Estimated by a model fitted to DFT

monoclinic ZrO2 in P21/c, interstitial Cr beside Ca replacing a Zr atom / surrogate HSE06 / binding energy (attraction positive) for Ca_Zr(-2) + Cr_i(0) → Ca_Zr–Cr_i(-2): 0.35 eV
La2O3 in P-3m1, Nb migration by the vacancy mechanism, hexagonal, on La's site, paired with a vacancy of La, charge -1 / ML-estimated r2SCAN / kinetic barrier to long-range diffusion: 2.39 eV
4H-SiC in P63mc, nearest-neighbor pair of strontium on the carbon site and a chlorine atom occupying a carbon site / ML-predicted HSE06 / binding energy, neutral complex from neutral partners: 2.8 eV
bulk 2H-WS2, As on interstitial sites, q = +1 / ML-predicted r2SCAN / migration barrier: 0.99 eV